Approximate values: calculated results with some random noise added.

The migration barrier in all three dimensions that approximate r²SCAN assigns to Ar_i diffusion in rhombohedral LAO (R-3c, q = 0) is 1.3 eV.
The migration barrier in all three dimensions obtained with approximate r²SCAN for diffusion of Rh-site Mo via Rh vacancies in fcc rhodium metal (Fm-3m) is about 1.89 eV.
We consider diffusion of Si-site As via Si vacancies in C54 titanium disilicide (Fddd), for which the approximate r²SCAN migration barrier height along [3 -1 0] is about 1.1 eV.
We consider In migration by the vacancy mechanism in Ni (Fm-3m, fcc, on Ni's site, paired with a vacancy of Ni), for which the approximate r²SCAN migration barrier in all three dimensions is about 1.37 eV.
The approximate r²SCAN prediction for the migration barrier height along [1 0 1] of Ti_i diffusion in monoclinic zirconium dioxide (P21/c, q = +4) is about 2.51 eV.
For a system consisting of Zn migration by the vacancy mechanism in Ga2O3 (C2/m, β-phase, on Ga's site, paired with a vacancy of Ga, charge -4) (remark: The guest and the vacancy have formal charges of one sign, so they may repel, and be kept together only by the definition), the approximate HSE migration barrier height along [0 0 1] is 2.28 eV.
With the approximate HSE functional, the energy barrier for migration within the (0 0 1) plane for W_i diffusion in ordered zinc-blende As2GaIn (P-4m2, q = +2, unpaired electrons: 2) (remark: The search reached its limit of time before it had tried every likely hop, so a lower path is likelier than usual; If the spin changes on the way, to 4 unpaired electrons, the barrier in HSE06 could be as low as 0.90 eV) works out to 0.90 eV.
[approximate r²SCAN] The migration barrier height along [1 0 1] for Ti_i diffusion in monoclinic zirconium dioxide (P21/c, q = +2) (remark: If the spin changes on the way, to 2 unpaired electrons, the barrier in HSE06 could be as low as 2.35 eV) is 2.60 eV.
The short answer is that the approximate HSE migration barrier in all three dimensions for Ag migration by the interstitial mechanism in BN (F-43m, zinc-blende, charge 0, unpaired electrons: 1) is 2.45 eV.
When diffusion of Si-site S via Si vacancies in diamond-cubic silicon (Fd-3m, q = 0) (remark: By r2SCAN's final energies the form with 2 unpaired electrons is 0.03 eV lower, but its own barrier failed a test; By HSE06's final energies the form with 2 unpaired electrons is 0.12 eV lower, but its own barrier failed a test) is treated with approximate r²SCAN, the migration barrier in all three dimensions is about 1.9 eV.
With exchange and correlation described by approximate r²SCAN, the migration barrier in all three dimensions for diffusion of Ca-site Li via Ca vacancies in fluorite-type calcium fluoride (Fm-3m, q = -3) (remark: The guest and the vacancy have formal charges of one sign, so they may repel, and be kept together only by the definition) is 1.4 eV.
For diffusion of Ag-site Ga via Ag vacancies in fcc elemental silver (Fm-3m), the migration barrier in all three dimensions at the approximate r²SCAN level of theory is about 0.71 eV.
Property: migration barrier height along [0 1 0]; system: Mo_i diffusion in orthorhombic yttrium trifluoride (Pnma, q = +2, unpaired electrons: 2); approximate r²SCAN value: 1.89 eV.
Evaluating the migration barrier in all three dimensions for Hf migration by the interstitial mechanism in BAs (F-43m, zinc-blende, charge +2) with approximate HSE gives 2.59 eV.
The approximate HSE result for the migration barrier height along [1 0 0] of Pd_i diffusion in ordered ferroelectric HZO (Pc, q = 0) is about 0.73 eV.
Applied to diffusion of Co-site In via Co vacancies in hcp cobalt (P63/mmc), approximate r²SCAN gives the migration barrier in all three dimensions as about 1.24 eV.
